Properties predicted by machine learning for real and hypothetical materials (not calculations)

compound; theory; remark; result
GaSb/In0.3125Ga0.6875As0.1875Sb0.8125 heterojunction on a (001) InP substrate; ML-HSE06 + spin-orbit coupling; this method failed a lab check; band offset CBM(In0.3125Ga0.6875As0.1875Sb0.8125) − CBM(GaSb) -0.3 eV
GaP0.9375Sb0.0625/Ge on Ge(110); ML-HSE06 + spin-orbit coupling; this method failed a lab check; band offset CBM(Ge) − CBM(GaP0.9375Sb0.0625) -0.1 eV